Machine-learning estimates, not calculations

formula & symmetry & case & method & remark & result \\
\hline
baddeleyite-type HfO2 & - & substitutional W on the Hf site immediately neighbouring the Hf interstitial & estimated HSE06 & shallow levels aren't counted & -2/-4 charge-state transition energy above the VBM 5.67 eV \\
θ-Al2O3 & C2/m & Sn in place of one Al atom beside a Ga atom occupying an Al site & ML-HSE06 & - & stabilization energy of the pair in Ga_Al(0) + Sn_Al(+1) → Ga_Al–Sn_Al(+1) 0 eV \\
ZnS & F-43m & vanadium migration by the interstitial mechanism, zinc-blende, charge +2 & ML-HSE06 hybrid DFT & - & migration barrier 1.22 eV \\
InGaZnO4 & P2/m & Sc on In's site next to a vacancy of In, an ordered alloy & ML-HSE06 & - & energy gain upon Sc_In(0) + v_In(0) → Sc_In–v_In(0) 0.13 eV \\
hexagonal La2O3 & P-3m1 & extra, interstitial C atom paired with an extra, interstitial Cr atom & ML-estimated HSE06 & - & pair binding energy (C_i(+4) + Cr_i(+3) → C_i–Cr_i(+7)) -1.35 eV \\
zinc-blende GaAs & - & oxygen atom occupying an arsenic site next to interstitial lithium & ML-estimated HSE06 & shallow levels aren't counted & transition level for +2/0 relative to the VBM 0.46 eV \\
hafnon, HfSiO4 & - & Sn occupying one Si site and N substituting for O side by side & ML-predicted HSE06 & shallow levels aren't counted & energy of the +4/+3 transition below the conduction band bottom 6.23 eV \\
SiC & P63mc & +1 state of the Lu interstitial, 4H & surrogate r2SCAN & - & diffusion barrier 2.24 eV \\